## TiSe2 contact to Bi2Te3 monolayer
ML-r²SCAN+rVV10 with HSE06 band edges results
remark: this method failed a lab check
n-type Schottky barrier height: 0.26 eV

## Bi (01-12) contact to antimonene monolayer
ML-r²SCAN+rVV10 with HSE06 band edges results
remark: this method failed a lab check
n-type Schottky barrier height: 0.72 eV

## In (001) contact to PbI2 monolayer
ML-r²SCAN+rVV10 with HSE06 band edges results
remark: this method failed a lab check
n-type Schottky barrier height: -0.20 eV

## 1T-TaSe2 contact to InSe monolayer
ML-r²SCAN+rVV10 with HSE06 band edges results
remark: this method failed a lab check
n-type Schottky barrier height: 0.84 eV

## HfN (100) contact to antimonene monolayer
ML-r²SCAN+rVV10 with HSE06 band edges results
remark: this method failed a lab check
n-type Schottky barrier height: 0.64 eV

## TaN (100) contact to SnS monolayer
ML-r²SCAN+rVV10 with HSE06 band edges results
remark: this method failed a lab check
n-type Schottky barrier height: 0.72 eV

## Zr (0001) contact to BiOBr monolayer
ML-r²SCAN+rVV10 with HSE06 band edges results
remark: this method failed a lab check
n-type Schottky barrier height: -0.57 eV

## NbN (100) contact to Bi2Te3 monolayer
ML-r²SCAN+rVV10 with HSE06 band edges results
remark: this method failed a lab check
n-type Schottky barrier height: -0.89 eV

## ZrSiS contact to PtSe2 monolayer
ML-r²SCAN+rVV10 with HSE06 band edges results
remark: this method failed a lab check
n-type Schottky barrier height: 0.83 eV

## monolayer GaS on NiSi2(110)
ML-r²SCAN+rVV10 with HSE06 band edges results
remark: this method failed a lab check
n-type Schottky barrier height: 1.08 eV

## Sb (01-12) contact to SnS monolayer
ML-r²SCAN+rVV10 with HSE06 band edges results
remark: this method failed a lab check
n-type Schottky barrier height: 1.06 eV

## monolayer PtTe2 on PdTe2
ML-r²SCAN+rVV10 with HSE06 band edges results
remark: this method failed a lab check
n-type Schottky barrier height: 0.67 eV

## TiSe2 contact to ZrSe2 monolayer
ML-r²SCAN+rVV10 with HSE06 band edges results
remark: this method failed a lab check
n-type Schottky barrier height: 0.54 eV

## monolayer SnS2 on RhTe2
ML-r²SCAN+rVV10 with HSE06 band edges results
remark: this method failed a lab check
n-type Schottky barrier height: 0.29 eV

## RhTe2 contact to BiOBr monolayer
ML-r²SCAN+rVV10 with HSE06 band edges results
remark: this method failed a lab check
n-type Schottky barrier height: 0.23 eV

## monolayer phosphorene on Rh(111)
ML-r²SCAN+rVV10 with HSE06 band edges results
remark: this method failed a lab check
n-type Schottky barrier height: 0.48 eV